# Surrogate-model predictions (not simulated directly)

Crystal & Theory & Energy per unit interface area [J m-2] \\
\hline
ZnSe(001) with a MgGa$_{2}$ overlayer & ML-r2SCAN meta-GGA & -0.10 \\
InGaP$_{2}$(110) with an YC$_{2}$ overlayer & ML-r2SCAN meta-GGA & -0.31 \\
Zr2Ni on AlGaN2(10-10) & ML-r2SCAN meta-GGA & -0.77 \\
AlN(000$\bar{1}$) with an ErAs overlayer & ML-r2SCAN meta-GGA & 2.10 \\